Estimates, from a fitted model

compound | ML-estimated band gap [electron volts]
Mg2Os2O7: 0.16
CeBiO3: 2.0
Li0.15Ag1.85S4SiZn (space group Pc): 3.1
Cs3V3Se11: 1.1
K0.94Cs0.06SbP2Se6: 2.1
CoTa1.47Nb0.53O6: 2.8
VBi(TeO4)2: 2.4
Ba2CeTaO6: 2.2
BF: 7.1
W0.36Hf0.64S2: 0.9
C2Se3N4O4: 2.9
MgAs: 1.1
K2HgGeSe4: 2.3
Ge0.64Sn0.36Se: 1.0
KAuI3.6Br0.4O12: 2.7
Cs3Sb1.44Bi0.56Br9: 2.4
YbNb0.85W0.15O4: 4.5
Sc3KSnS7: 1.8
Pr1.2Ru0.8MnNiO6: 0.78
PRuO: 1.5
Te0.96S0.04: 0.41
Cs2PdS10: 1.8
Hg3PSe4F: 2.2
Al1.44Ag0.56S2.65: 3.3